In0.8125Ga0.1875As/In0.3125Ga0.6875As on GaSb(001) / ML-HSE06 with spin–orbit coupling (remark: this method failed a lab check) / electron barrier from the first layer into the second 0.08 eV
Mg<sub>x</sub>Zn<sub>1−x</sub>O (x = 0.0625)/In<sub>0.1875</sub>Al<sub>0.375</sub>Ga<sub>0.4375</sub>N interface, coherently strained to (0001)-oriented Al<sub>0.1875</sub>Ga<sub>0.8125</sub>N / ML-HSE06 with spin–orbit coupling (remark: this method failed a lab check) / electron barrier from the first layer into the second 0.16 eV